Values estimated by a neural network for possibly hypothetical materials.

When a (101) slab of P3O7 (space group No. 139) is calculated with ML-RPBE, the RPBE-calculated hydrogen adsorption energy ΔE_H* is 0.21 eV.

When the (310) surface of ZnSc5S8 (space group F-43m) is calculated with an ML model of the study of adsorption in HSE06 (starting from r2SCAN's structures), the O adsorption energy (HSE06) is -0.64 eV.

We ran an ML model of the study of adsorption in HSE06 (starting from r2SCAN+rVV10's structures) on a (010) slab of AgZnInS3 (space group No. 8) and found that its CO adsorption energy (HSE06) is -0.32 eV.

When the (023) surface of Nb2S5 (space group Cmcm) is calculated with an ML model of the study of adsorption in HSE06+D4 (starting from r2SCAN's structures), the E_ads of CO (HSE06+D4) is -0.47 eV.